Estimates only: a machine-learned model predicted what each named method would give, and no value below is a calculation or measurement. Some random noise has been added.

[ML-estimated HSE06] The binding energy (energy released when two neutral defects form a neutral pair) for Si on the N sublattice next to Br occupying one N site in AlN (P63mc) is 3.2 eV.
The table lists the ML-estimated HSE06 defect-pair binding energy for the nearest-neighbour configuration of substitutional Se on the O site and Hf at an interstitial site in monoclinic ZrO2 (remark: all defects neutral) as 0.2 eV.
Here the trap binding energy (last interstitial only, all species neutral, positive if trapped) for the vanadium interstitial bound to a monovacancy with four Se substituted in its first shell in Si (Fd-3m) is given by ML-estimated HSE06 as about 0.17 eV.
Here the neutral-interstitial binding energy for the Na_i defect bound to a vacancy decorated with three Sb on adjacent substitutional sites in Ge is given by ML-estimated HSE06 as 1.01 eV.
For Ir(111) deposited over F at a coverage of 1/4 ML on V-ended VB2(0001) (aluminium diboride structure) (remark: this method has passed no lab check, and failed one on pairs that react), the interfacial work of separation at the ML-estimated r2SCAN+rVV10 level of theory is 3.4 J/m².
